{"formula": "CdSSe (43.75% Se)/Al0.4375Ga0.5625As0.0625Sb0.9375 heterojunction, (001) orientation, at the in-plane lattice constant of InP", "xc": "ML-HSE06 with spin–orbit coupling", "remark": "this method failed a lab check", "hole barrier from the first layer into the second [eV]": -1.72}
{"formula": "Ag3TaSeS3", "sg": "R3m, rhombohedral", "xc": "ML-HSE06", "electronic permittivity": 4.42}
{"formula": "MnScAuSe3", "sg": "P21/m, monoclinic", "xc": "ML-r2SCAN+rVV10", "electron effective mass [electron masses]": 0.67}
{"formula": "InAs0.875P0.125/Al0.9375Ga0.0625As0.9375Sb0.0625 on InP(001)", "xc": "ML-HSE06 with spin–orbit coupling", "remark": "this method failed a lab check", "electron barrier from the first layer into the second [eV]": 0.77}
{"formula": "MgCd3Te4", "sg": "P-43m, cubic", "case": "temperature: 300", "xc": "ML-r2SCAN+rVV10", "mean lattice thermal conductivity with one isotope of each element at 300 K by the Boltzmann equation in r2SCAN [W/(m K)]": 4.3}
{"formula": "Au2CoRuO6", "sg": "P-1, triclinic", "xc": "ML-r2SCAN+U", "electron effective mass [electron masses]": 2.04}
{"formula": "ThAu4C4(310) surface", "sg": "I4/m, tetragonal", "xc": "an ML model of the study of adsorption in HSE06+D4 (starting from r2SCAN+rVV10's structures)", "adsorption energy of O by HSE06+D4 [eV]": -0.62}
{"formula": "Ti0.54Ta0.35Ni0.11 metallic glass", "xc": "ML-r2SCAN", "remark": "a learned potential made the glass; the modulus is about 15% above a fully relaxed glass's", "Young's modulus [GPa]": 101}
{"formula": "ZnNi15Ge8O32(11-1) surface", "sg": "C2/m, monoclinic", "xc": "ML-r2SCAN+U", "surface energy [J/m²]": 1.70}
{"formula": "monolayer MoTe2 on Ag(100)", "xc": "ML-r2SCAN+rVV10 with HSE06 band edges", "remark": "this method failed a lab check", "electron barrier [eV]": 0.47}
{"formula": "LaAg7Ga5", "sg": "Imm2, orthorhombic", "xc": "ML-r2SCAN", "plasma frequency [eV]": 4.31}
{"formula": "Mo15N16(11-1) surface", "sg": "Cm, monoclinic", "xc": "ML-r2SCAN", "surface energy [J/m²]": 2.33}
{"formula": "GaSb/InAlAs (50% In) heterojunction, (001) orientation, at the in-plane lattice constant of GaSb", "xc": "ML-HSE06 with spin–orbit coupling", "remark": "this method failed a lab check", "hole barrier from the first layer into the second [eV]": 0.69}
{"formula": "distrontium titanate", "sg": "P4122, tetragonal", "case": "strontium vacancy (V_Sr) diffusion, ion charge: 2, path: the easiest", "xc": "ML-HSE06 on a learned potential's paths", "migration barrier [eV]": 0.98}
{"formula": "AgSnGeP3", "sg": "Cc", "case": "(001) surface", "xc": "ML-r2SCAN+rVV10", "surface energy [J/m²]": 0.76}
{"formula": "Y5Mg", "sg": "Cm, monoclinic", "xc": "ML-r2SCAN", "shear modulus [GPa]": 24.0}
{"formula": "YSb on CdSe(10-10)", "xc": "ML-r2SCAN with HSE06 band edges", "remark": "this method failed a lab check", "electron barrier [eV]": -0.20}
{"formula": "strontium lutetium oxide", "sg": "C2/m, monoclinic", "xc": "ML-DD-r2SCANH with spin-orbit coupling", "predicted band gap [eV]": 6.12}
{"formula": "Y2TiPtRh2C3", "sg": "P42/mmc", "xc": "ML-r2SCAN", "shear modulus [GPa]": 80}
{"formula": "KTm2Cu3Se5", "sg": "Cmcm", "xc": "ML-r2SCAN", "shear modulus [GPa]": 29.5}
{"formula": "CaCoRhO4", "sg": "P21/c, monoclinic", "xc": "ML-r2SCAN", "electronic permittivity by r2SCAN": 8.7}
{"formula": "a-B0.45Si0.37Ca0.18O1.59", "xc": "ML-r2SCAN", "remark": "a learned potential made the glass", "static dielectric constant": 5.46}
{"formula": "Co(0001) on SnO2(100) (rutile structure)", "xc": "ML-r2SCAN+rVV10 with HSE06 band edges", "electron barrier [eV]": -0.24}
{"formula": "Ca2Mn7Fe8B17", "sg": "P3m1, trigonal", "xc": "ML-r2SCAN", "phonon-limited resistivity at 300 K [μΩ cm]": 77}
{"formula": "Y8AuZn2", "sg": "C2/m, monoclinic", "xc": "ML-r2SCAN", "formation energy [eV per atom]": -0.28}
{"formula": "HgCdTe (68.75% Hg)/InAlP (75% In) heterojunction, (110) orientation, at the in-plane lattice constant of CdSe0.5625Te0.4375", "xc": "ML-HSE06 with spin–orbit coupling", "remark": "this method failed a lab check", "hole barrier from the first layer into the second [eV]": 0.55}
{"formula": "ZnAlGaAs2S", "sg": "P-1, triclinic", "xc": "ML-r2SCAN", "formation energy [eV per atom]": -0.63}
{"formula": "Ag(111)/ζ-Fe2N-structured W2C(111)", "xc": "ML-r2SCAN+rVV10", "remark": "this method failed a lab check", "work of separation [J/m²]": 2.42}
{"formula": "Ni2P on F-terminated diamond(111)", "xc": "ML-r2SCAN with HSE06 band edges", "remark": "this method failed a lab check", "electron barrier [eV]": 1.18}
{"formula": "zirconium", "sg": "P63/mmc, hexagonal", "case": "dilute Ru impurity", "xc": "ML-r2SCAN", "heat of solution from its element [eV]": 0.43}
{"formula": "W5RhAs12", "sg": "P1, triclinic", "xc": "ML-r2SCAN", "shear modulus [GPa]": 96}
{"formula": "K11LiAl3VSe13", "sg": "P21, monoclinic", "xc": "ML-r2SCAN+rVV10", "remark": "without LO-TO splitting", "highest zone-center phonon [cm⁻¹]": 431}